Machine-learning estimates, not calculations

With estimated r²SCAN+rVV10, we obtain for Pm-3m TbZn(100) on P-62m TaN(10-11) an ideal work of separation of 3.27 J m-2.
With estimated r²SCAN+rVV10, we obtain for cubic YZn(100)/cubic KCl(100) (remark: this method failed a lab check: work of separation) an ideal work of separation of 0.35 J m-2.
With estimated r²SCAN+rVV10, we obtain for Fm-3m YB12(100) on F-43m ZnS(110) (remark: this method failed a lab check: work of separation) an ideal work of separation of 1.01 J m-2.
Calculations on cubic YIr₂(110)/cubic Co₂MnSi(211) with estimated r²SCAN+rVV10 yield an ideal work of separation of 3.93 J m-2.
Calculations on Fm-3m NdSe(100) on P63mc AlN(10-10) with estimated r²SCAN+rVV10 (remark: this method failed a lab check: work of separation) yield an ideal work of separation of 1.34 J m-2.
Calculations on body-centered tetragonal In(101)/fluorite-type PtIn₂(111) with estimated r²SCAN+rVV10 yield an ideal work of separation of 1.24 J m-2.
With estimated r²SCAN+rVV10, we obtain for tetragonal Bi₂O₂Se(101)/cubic BaSnO₃(110) an ideal work of separation of 0.59 J m-2.
Calculations on cubic CoSi₂(111)/tetragonal AgTcO₄(112) with estimated r²SCAN+rVV10 (remark: this method failed a lab check: work of separation) yield an ideal work of separation of 2.01 J m-2.
Calculations on I-4 Ni3P(110) on Pm-3m MgPd(110) with estimated r²SCAN+rVV10 yield an ideal work of separation of 2.52 J m-2.
With estimated r²SCAN+rVV10, we obtain for Pm-3m TiRu(111) on C2/c GdNbO4(010) (remark: this method failed a lab check: work of separation) an ideal work of separation of 1.87 J m-2.
Calculations on cubic Cs₂SnCl₆(111)/rhombohedral Sb₂Te₃(0001) with estimated r²SCAN+rVV10 yield an ideal work of separation of 0.22 J m-2.
Calculations on cubic Fe₄N(111)/cubic ScAs(100) with estimated r²SCAN+rVV10 yield an ideal work of separation of 2.53 J m-2.
Calculations on cubic LaCd(100)/rhombohedral BiFeO₃(11-20) with estimated r²SCAN+rVV10 (remark: this method failed a lab check: work of separation) yield an ideal work of separation of 4.19 J m-2.
With estimated r²SCAN+rVV10, we obtain for cubic AuZn(100)/cubic MgAg(100) an ideal work of separation of 2.64 J m-2.
With estimated r²SCAN+rVV10, we obtain for Fm-3m Au(100) on I4/mcm Hf2Ge(112) an ideal work of separation of 3.91 J m-2.
Calculations on tetragonal FePd(101)/cubic AlP(110) with estimated r²SCAN+rVV10 (remark: this method failed a lab check: work of separation) yield an ideal work of separation of 2.03 J m-2.
Calculations on hexagonal Pt₂Si₃(0001)/orthorhombic ScAlN₂(010) [wurtzite (10-10)] with estimated r²SCAN+rVV10 (remark: this method failed a lab check: work of separation) yield an ideal work of separation of 2.77 J m-2.
With estimated r²SCAN+rVV10, we obtain for Re(0001) on LaB6(111) (calcium hexaboride structure) (remark: this method has passed no lab check, and failed one on pairs that react) an ideal work of separation of 3.1 J m-2.
With estimated r²SCAN+rVV10, we obtain for fcc Au(100)/tetragonal Pd₄Se(001) an ideal work of separation of 2.87 J m-2.
With estimated r²SCAN+rVV10, we obtain for Sc(0001) on LiF(001) (rock salt structure) (remark: this method failed a lab check: a work of adhesion's change between two substrates) an ideal work of separation of 0.59 J m-2.
Calculations on α-cristobalite-type SiO₂(001) with a CuAu(101) overlayer with estimated r²SCAN+rVV10 (remark: this method failed a lab check: a work of adhesion's change between two substrates) yield an ideal work of separation of 1.35 J m-2.
With estimated r²SCAN+rVV10, we obtain for orthorhombic ZrGe₂(001)/hexagonal Hf₅Ge₃(10-10) an ideal work of separation of 3.32 J m-2.
Calculations on I4/mcm CuAl2(101) on Fm-3m Ir2P(100) with estimated r²SCAN+rVV10 yield an ideal work of separation of 5.17 J m-2.
Calculations on R-3 ZnSnF6(01-12) on P63mc GaN(10-10) with estimated r²SCAN+rVV10 yield an ideal work of separation of 0.83 J m-2.